Estimates, from a fitted model

Columns: ML-estimated Poisson's ratio; ML-estimated thermal conductivity [W/(cm K)]
CaGa<sub>2</sub>O<sub>7</sub>Sm<sub>2</sub> = 0.29 0.0261
Cu<sub>1.84</sub>Li<sub>0.16</sub>O = 0.42 0.0243
Ga<sub>3</sub>Mg<sub>3</sub>Ru<sub>2</sub> = 0.31 0.167
HfNbAlC = 0.22 0.277
GeN = 0.22 0.51
Al<sub>3</sub>Ge = 0.31 0.67
Mn<sub>2</sub>O<sub>7</sub>Ta<sub>2</sub> [Fd-3m] = 0.31 0.0264
Er0.9Hf0.1 = 0.25 0.080